Predictions of a model fitted to DFT for materials that may not exist (not simulated directly):

[ML-HSE] AlK₂H₄F(001) surface (space group P4/mmm, tetragonal), from the bulk band edges: ionization potential = 3.56 eV
[ML-r²SCAN] HgTi₆B₈C (space group R3m, rhombohedral) (remark: without LO-TO splitting): highest Γ-point phonon frequency = 892 cm-1